Rough figures, taken from calculations and perturbed at random

approximate HSE06 predicts that a La atom occupying a Hf site next to N at an O site in monoclinic HfO2 (space group P21/c) (remark: La_Hf–N_O(+5) may not be converged; N_O(+5) may not be converged) has an energy lowering upon pairing, La_Hf(0) + N_O(+5) → La_Hf–N_O(+5) of 1.02 eV.
approximate HSE06 gives the Zr_Al-V_N complex in wurtzite AlN a +1/0 level relative to the VBM of 3.41 eV.
approximate HSE06 gives a complex of a Ge atom occupying a La site and Si substituting for La in hexagonal La2O3 (space group P-3m1) (remark: some electrons of Ge_La–Si_La(-4) may be the host's own; Ge_La–Si_La(-4) may not be converged; the host may rearrange around Ge_La–Si_La(-4)) a transition level above valence band (-2/-4) of 5.42 eV.
approximate HSE06 gives a vacant N site next to the Si-on-Ga substitution in wurtzite GaN (space group P63mc) a binding energy (positive if they attract) (Si_Ga(+1) + v_N(+1) → Si_Ga–v_N(+2)) of -1.22 eV.
approximate HSE06 gives the +2 state of S_P–V_P pair in InP (zinc-blende) (remark: The guest and the vacancy have formal charges of one sign, so they may repel, and be kept together only by the definition) a migration energy (in all three dimensions) of 2.31 eV.
approximate r2SCAN gives the Ta interstitial carrying total charge +2 in AlAs (zinc-blende, unpaired electrons: 3) (remark: If the spin changes on the way, to 1 unpaired electrons, the barrier in r2SCAN could be as low as 2.27 eV; If the spin changes on the way, to 1 unpaired electrons, the barrier in HSE06 could be as low as 2.34 eV) a diffusion barrier (in all three dimensions) of 2.21 eV.
approximate HSE06 predicts that Zr occupying one In site as a nearest neighbour of substitutional N on the O site in bixbyite In2O3 has an energy of the +2/0 transition above the valence band top of 1.62 eV.
approximate HSE06 predicts that mobile interstitial P [+5] in β-Ga2O3 (remark: In r2SCAN a form with the displaced host atom further from the guest, or the host further rearranged, lies up to 0.2 eV below the lowest compact form) has a rate-limiting migration barrier (along [0 1 0]) of 2.11 eV.